Predictions of a model fitted to DFT for real and hypothetical materials (not calculations):

[ML-r2SCAN] monoclinic P (phosphorus) (C2/c), V_P× defect, phosphorus chemical potential at its upper limit: E_form = 1.37 eV
[ML-r2SCAN] NaYIrH6 (F-43m), neutral Ir vacancy, Ir-rich: E_form = 1.48 eV
[ML-r2SCAN] monoclinic CuNbAl3 intermetallic (P21/c), V_Al× defect, aluminum chemical potential at its upper limit: E_form = 1.83 eV
[ML-r2SCAN] orthorhombic Cu2O (cuprous oxide) (Cmcm), V_Cu× defect, copper chemical potential at its upper limit: E_form = 0.29 eV
[ML-r2SCAN] MgCuAu4 (C2/m), neutral Cu vacancy, Cu-rich: E_form = 0.47 eV
[ML-r2SCAN] hexagonal Ta7MoN8 (tantalum molybdenum nitride) (P-62m), V_N× defect, nitrogen chemical potential at its upper limit: E_form = 2.51 eV
[ML-r2SCAN] triclinic AlPO4 (aluminum phosphate) (P-1), V_O× defect, oxygen chemical potential at its upper limit: E_form = 4.68 eV
[ML-r2SCAN] rhombohedral Pt3Al2S2 (platinum aluminum sulfide) (R-3m), V_Pt× defect, platinum chemical potential at its upper limit: E_form = 0.92 eV
[ML-r2SCAN+U] trigonal Ba2Ni2Sb2O9 (P-3c1), V_O× defect, oxygen chemical potential at its upper limit: E_form = 3.72 eV
[ML-r2SCAN] tetragonal CuAlSnSe4 (copper aluminum tin selenide) (I-4), V_Se× defect, selenium chemical potential at its upper limit: E_form = 1.98 eV
[ML-r2SCAN] monoclinic Ga4Si (gallium silicide) (P2/c), V_Ga× defect, gallium chemical potential at its upper limit: E_form = 0.35 eV
[ML-r2SCAN] monoclinic SnNb8O21 (tin niobium oxide) (P2/c), V_Sn× defect, tin chemical potential at its upper limit: E_form = 2.69 eV